# Output of a DFT surrogate for real and hypothetical materials (not simulated directly)

[ML-r²SCAN] trigonal Au6Sn3Co3Ta2Ca3 (P3m1): permittivity at 633 nm (ε1) = 7.2